Approximate values from a learned model for known or invented materials.

At the ML-r2SCAN+rVV10 level, Ca2PtBiV (space group P4/mmm, tetragonal) shows a permittivity at 633 nm (ε2) of 14.0.
According to ML-r²SCAN, Y2Zr3TiAu2 (space group I-4, tetragonal) has a permittivity at 633 nm (ε2) of 21.4.
According to ML-r²SCAN, Ta3Ga6Ge2Sb4 (space group R3m, rhombohedral) has a permittivity at 633 nm (ε2) of 25.1.
According to ML-r²SCAN, Cr3GeB4 (space group P-6m2) has a permittivity at 633 nm (ε2) of 20.7.
At the ML-r²SCAN level, Ba2ScTa7In2Mo (space group P4/nmm) shows a permittivity at 633 nm (ε2) of 19.0.
At the ML-r²SCAN level, Ca2V3Pd (space group R-3m) shows a permittivity at 633 nm (ε2) of 19.1.
At the ML-r²SCAN level, La3CoS4 (space group C2/m, monoclinic) shows a permittivity at 633 nm (ε2) of 4.5.
At the ML-r²SCAN level, PdCu6Ga (space group P-6m2, hexagonal) shows a permittivity at 633 nm (ε2) of 14.8.
At the ML-r2SCAN+rVV10 level, La7YSb14Pd16Au2 (space group P4/nmm, tetragonal) shows a permittivity at 633 nm (ε2) of 15.2.
According to ML-r²SCAN, Mg4IrPt2 (space group R-3m, rhombohedral) has a permittivity at 633 nm (ε2) of 20.0.
According to ML-r2SCAN+rVV10, HfZr3Bi4 (space group Pmmn) has a permittivity at 633 nm (ε2) of 21.0.
According to ML-r²SCAN, Zr2TaGa (space group P4mm) has a permittivity at 633 nm (ε2) of 21.7.